ordered RbKHg0.75Mg0.25Te (No. 99), (101)-oriented surface
functional: ML-r2SCAN+rVV10
specific surface energy: 0.31 J/m²

MgMnInO4 (No. 91), (110)-oriented surface
functional: ML-DFT (r2SCAN)
specific surface energy: 1.08 J/m²